| crystal | symmetry | system | method | remark | result |
|---|---|---|---|---|---|
| K2Pd3S4 | Fddd | at 300 K | ML-r²SCAN | - | κL (isotopically pure) 1.52 W/m·K |
| Ho3Cu3Sb4 | No. 220 | 300 K | ML-r²SCAN | - | κL (isotopically pure) 2.15 W/m·K |
| monolayer HfS2 on PtTe2 | - | - | ML-r²SCAN+rVV10 | - | unrelaxed separation energy per unit area 0.27 J/m² |
| amorphous Zn20Te54Se26 | - | - | ML-r²SCAN+rVV10 | a learned potential made the glass | Young's modulus 22.8 GPa |
| CaLaGa3O7 | No. 15 | - | ML-r²SCAN | - | effective mass (holes) 3.6 mₑ |
| C6H10N2O4 | No. 72 | V_{H} migration, ion charge: 2, path: the easiest | ML-HSE06 on a learned potential's paths | - | activation energy for migration 0.60 eV |
| calcium cyanate(02-21) surface | No. 161 | - | ML-r²SCAN+rVV10 | - | ionization potential 6.08 eV |
| Pt5Sn7 | No. 107 | - | ML-r²SCAN | - | formation enthalpy -0.42 eV per atom |